Machine-learning estimates for materials that may not exist

ML-r2SCAN and r2SCAN+rVV10 run on Ca5MgTe6 (C2/m, No. 12) finished: static εr = 13.0